Formula, Symmetry, Functional, Result
La2BaSb2, No. 127, ML-DFT (r2SCAN), mean linear thermal expansion at 300 K 13 ppm/K
Al2InHf2, No. 65, "ML-r²SCAN, quasi-harmonic to first order", mean linear thermal expansion at 300 K by r2SCAN 10 10⁻⁶/K